According to ML-r2SCAN+rVV10, amorphous lanthanum yttrium zirconium oxide (Y/(La+Y+Zr) = 0.11, Zr/(La+Y+Zr) = 0.05) (remark: a learned potential made the glass) has a modulus of elasticity in tension of 81 GPa.
According to ML-r2SCAN+rVV10, a-La–N (77 at.% La and 23 at.% N, 2.659 g/cm3) (remark: a learned potential made the glass) has a modulus of elasticity in tension of 57 GPa.
At the ML-r2SCAN meta-GGA level, Mo–Pt–Ti metallic glass (45 at.% Mo, 43 at.% Pt and 12 at.% Ti) (remark: a learned potential made the glass; the modulus is about 15% above a fully relaxed glass's) shows a modulus of elasticity in tension of 153 GPa.
At the ML-r2SCAN+rVV10 level, amorphous Pb62Nb38 oxide (remark: a learned potential made the glass) shows a modulus of elasticity in tension of 37.4 GPa.
At the ML-r2SCAN+rVV10 level, amorphous Al57Si22B21 oxynitride with 25% N (remark: a learned potential made the glass) shows a modulus of elasticity in tension of 137 GPa.
According to ML-r2SCAN+rVV10, Mo–B metallic glass (71 at.% Mo and 29 at.% B, 2.244 g/cm3) (remark: a learned potential made the glass) has a modulus of elasticity in tension of 251 GPa.
According to ML-r2SCAN+rVV10, amorphous Ga45Sn37Zn18 oxide (remark: a learned potential made the glass) has a modulus of elasticity in tension of 121 GPa.
According to ML-r2SCAN+rVV10, a-In–Te–Se (16 at.% In, 25 at.% Te and 59 at.% Se) (remark: a learned potential made the glass) has a modulus of elasticity in tension of 21.5 GPa.